{"formula": "VNi₂Ga/Ge (100) contact", "xc": "ML-DFT-r2SCAN", "interfacial energy [J m-2]": 0.63}
{"formula": "Ta₃Sb/InAlAs₂ (001) contact", "xc": "ML-DFT-r2SCAN", "interfacial energy [J m-2]": 0.83}
{"formula": "ZrNi2Si2 on β-Ga2O3(001)", "xc": "ML-DFT-r2SCAN", "interfacial energy [J m-2]": 0.25}
{"formula": "TaGe₂/SiGe (100) contact", "xc": "ML-DFT-r2SCAN", "interfacial energy [J m-2]": 1.25}
{"formula": "AuAl₂/CdS (0001̄) contact", "xc": "ML-DFT-r2SCAN", "interfacial energy [J m-2]": 0.31}
{"formula": "NbGe₂/SiGe (100) contact", "xc": "ML-DFT-r2SCAN", "interfacial energy [J m-2]": 1.24}
{"formula": "TiGa3 on BeTe(110)", "xc": "ML-DFT-r2SCAN", "interfacial energy [J m-2]": 1.07}
{"formula": "YIn3 on diamond(111)", "xc": "ML-DFT-r2SCAN", "interfacial energy [J m-2]": 3.14}
{"formula": "Hf₃Si₂/InAlP₂ (001) contact", "xc": "ML-DFT-r2SCAN", "interfacial energy [J m-2]": 0.24}
{"formula": "Ba/AlGaN₂ (0001) contact", "xc": "ML-DFT-r2SCAN", "interfacial energy [J m-2]": 0.81}
{"formula": "ZrGa/6H-SiC (0001̄) contact", "xc": "ML-DFT-r2SCAN", "interfacial energy [J m-2]": 1.82}
{"formula": "Sb on ZnTe(001)", "xc": "ML-DFT-r2SCAN", "interfacial energy [J m-2]": 0.62}